{"formula": "AlGaAs₂(001) [zincblende (100)]/ZnAl₂Te₄(100) junction", "xc": "ML-r2SCAN+rVV10 with HSE06 band edges", "valence offset (film less substrate) [eV]": 1.14}
{"formula": "LiZnN(110)/Cs₂P₃(001) junction", "xc": "ML-r2SCAN+rVV10 with HSE06 band edges", "valence offset (film less substrate) [eV]": -1.04}
{"formula": "hexagonal BN(0001)/rhombohedral SrBr₂(0001) junction, lattice match 2", "xc": "ML-r2SCAN+rVV10 with HSE06 band edges", "valence offset (film less substrate) [eV]": 1.07}
{"formula": "BaAl₂O₄(0001)/K₂PdCl₄(100) junction", "xc": "ML-r2SCAN+rVV10 with HSE06 band edges", "valence offset (film less substrate) [eV]": 0.06}
{"formula": "BaAgSb(101̄2)/KPrTe₂(0001) junction", "xc": "ML-r2SCAN+rVV10 with HSE06 band edges", "remark": "4f levels left out", "valence offset (film less substrate) [eV]": 1.22}
{"formula": "ZnO(101̄0)/Si(110) junction, lattice match 3", "xc": "ML-r2SCAN+rVV10 with HSE06 band edges", "valence offset (film less substrate) [eV]": -2.22}
{"formula": "MnSe(100)/BaNb₂O₆(021) junction", "xc": "ML-r2SCAN+rVV10 with HSE06 band edges", "valence offset (film less substrate) [eV]": 3.53}
{"formula": "cubic GaN(111)A/BP(110) junction", "xc": "ML-r2SCAN+rVV10 with HSE06 band edges", "valence offset (film less substrate) [eV]": -1.46}
{"formula": "Fm-3m KI(100) on F-43m BeS(110), fit 2", "xc": "ML-r2SCAN+rVV10 with HSE06 band edges", "valence offset (film less substrate) [eV]": 0.51}
{"formula": "CaF₂(110)/Ba₂BiSbO₆(011̄2) junction", "xc": "ML-r2SCAN+rVV10 with HSE06 band edges", "valence offset (film less substrate) [eV]": -4.57}
{"formula": "Pnma ThSe2(001) on C2/m BiSe2(10-1)", "xc": "ML-r2SCAN+rVV10 with HSE06 band edges", "valence offset (film less substrate) [eV]": 0.15}
{"formula": "Cu₂MgSiS₄(010)/Bi₂Se₃(0001) junction", "xc": "ML-r2SCAN+rVV10 with HSE06 band edges", "valence offset (film less substrate) [eV]": -0.15}